# ML estimates for possibly hypothetical materials (not calculations)

Within ML-DFT (r2SCAN), ScY$_{3}$ in Pmmn is found to have a density of states at the Fermi energy of 0.81 per eV per atom.